{"compound": "Ca2P2Se6", "space_group": "P21/c, no. 14", "method": "ML-r2SCAN+rVV10", "mh [m_0]": 1.80}
{"compound": "C10H11Cl4GaAs2", "space_group": "Cmc21", "method": "ML-r2SCAN+rVV10", "mh [m_0]": 5.1}
{"compound": "Sr3MnBr8", "space_group": "R-3m, no. 166", "method": "ML-r2SCAN+rVV10", "mh [m_0]": 2.28}
{"compound": "Sr2VSbO6", "space_group": "P21/c, no. 14", "method": "ML-r2SCAN+U", "mh [m_0]": 6.4}
{"compound": "CsMg(NAt)(NAt2)", "space_group": "Pnma", "method": "ML-r2SCAN meta-GGA", "mh [m_0]": 1.53}
{"compound": "Ag2MgGeS4", "space_group": "I-4", "method": "ML-r2SCAN, averaged at 300 K, over all directions", "avg. mh* [m_0]": 1.57}
{"compound": "C17H12ClNO", "space_group": "P-1, no. 2", "method": "ML-r2SCAN+rVV10", "mh [m_0]": 8.0}
{"compound": "Mn2VBr2I4", "space_group": "I4/m", "method": "ML-r2SCAN+U+rVV10", "mh [m_0]": 4.1}
{"compound": "Ba3SnTe4", "space_group": "R-3c", "method": "ML-r2SCAN meta-GGA", "mh [m_0]": 1.24}
{"compound": "NaBaLaBr6", "space_group": "P-31c, no. 163", "method": "ML-r2SCAN+rVV10", "mh [m_0]": 4.9}
{"compound": "K4Ca3Br5Cl5", "space_group": "I4/mmm, no. 139", "method": "ML-r2SCAN+rVV10", "mh [m_0]": 4.0}
{"compound": "Zr2Mn3Sn(PO4)6", "space_group": "P1, no. 1", "method": "ML-r2SCAN+U", "mh [m_0]": 16.3}
{"compound": "Li8MoO6", "space_group": "P3221, no. 154", "method": "ML-r2SCAN meta-GGA", "mh [m_0]": 11.9}
{"compound": "CsLi2BS3", "space_group": "Pnma, no. 62", "method": "ML-r2SCAN meta-GGA", "mh [m_0]": 1.97}
{"compound": "Fr6CaI7Br", "space_group": "C2/m, no. 12", "method": "ML-r2SCAN+rVV10", "mh [m_0]": 4.3}
{"compound": "Sc2AgCuO4", "space_group": "P-6m2, no. 187", "method": "ML-r2SCAN meta-GGA", "mh [m_0]": 3.2}